ML estimates for materials that may not exist (not simulated directly)

formula; space group; case; functional; remark; result
Co (0001)–BaWO4 (001) interface; -; -; ML-r2SCAN+rVV10; this method failed a lab check; work of separation W_sep 0.7 J/m2
SrSbTeO6; P2_1/m; -; ML-HSE06; -; estimated energy gap 0.1 eV
I41/amd TiO2(101) on F-43m BAs(110); -; -; ML-r2SCAN+rVV10; this method failed a lab check; work of separation W_sep 1.0 J/m2
PtPdFr12I3Cl15; P-1; -; ML-r2SCAN+rVV10; -; valence-band hole effective mass 17 m0
amorphous Si42Hf29Ti29 oxide; -; -; ML-r2SCAN; a learned potential made the glass; dielectric constant κ (static) 11
LaAlO3–AgTaO3 heterointerface, pseudomorphic on LaAlO3(001); -; -; an ML model of a dielectric-dependent hybrid+SOC; this method failed a lab check; valence band discontinuity ΔE_v (positive if higher in LaAlO3) -0.9 eV
InxGa1−xP (x = 0.5625)–Si1−xGex (x = 0.78125) heterointerface, pseudomorphic on Si(001); -; -; ML-HSE06+SOC; this method failed a lab check; conduction band discontinuity ΔE_c (positive if higher in Si0.21875Ge0.78125) -0.1 eV
La4Sb3O4; I4/mmm; -; ML-r2SCAN; -; shear modulus 29 GPa
CoHoGe2; Cmcm; -; ML-r2SCAN+rVV10; -; ΔH_f -0.6 eV per atom
monolayer MoSSe (Se side down) on Cd(10-10); -; -; ML-r2SCAN+rVV10 with HSE06 band edges; this method failed a lab check; Schottky barrier height for electrons 0.7 eV
VLiP2Se6; C2; -; ML-r2SCAN+rVV10; -; electron effective mass m* 4 m0
PrNaTe2; Fd-3m; F dopant on a Te site; ML-r2SCAN+rVV10 with HSE06 band edges; "further charges may be stable; 4f levels left out"; donor level (+1/0) above E_v 1.6 eV
amorphous SiO2–La2O3–ZrO2 (91.8 mol% SiO2, 3.1 mol% La2O3, 5.2 mol% ZrO2); -; -; ML-r2SCAN+rVV10; a learned potential made the glass; E_form -3.0 eV per atom
Au6FeGa8Zn6La; F-43m; -; ML-r2SCAN; -; intrinsic resistivity at 300 K 47 μΩ-cm
AlSbO4; Cmmm; temperature: 300; ML-r2SCAN; -; average lattice thermal conductivity κ_L at 300 K without isotope scattering (Boltzmann transport equation, r2SCAN) 46 W/mK
Al2AcLaO6; R32; -; ML-r2SCAN; -; electronic part of the relative permittivity at the r²SCAN level 4.3
FrMgGaF6; Imma; -; ML-r2SCAN; -; electron effective mass m* 0.5 m0
amorphous Al0.6Si0.4O1.411N0.192; -; -; an ML model of a learned potential; -; mass density ρ_m 2.7 g/cm^3
V2AlC/CdSe (10-10) contact; -; -; ML-r2SCAN; -; interface energy 0.4 J/m2
BeK2H4; Pnma; -; ML-HSE06; -; estimated energy gap 6.0 eV
V2O9; P-1; -; ML-GW (G0W0@r2SCAN); -; estimated energy gap 2.7 eV
BaCa2P2; P-3m1; -; ML-HSE06; -; optical permittivity ε_opt 6.0
Fm-3m Rb2TeCl6(111) on F-43m InSb(110); -; -; ML-r2SCAN+rVV10 with HSE06 band edges; -; valence band discontinuity ΔE_v (positive if higher in Rb2TeCl6) -2.4 eV
cubic LaSe (100) contact on monoclinic ScTaO4 (110); -; -; ML-r2SCAN+rVV10 with HSE06 band edges; this method failed a lab check; Schottky barrier height for electrons 0.7 eV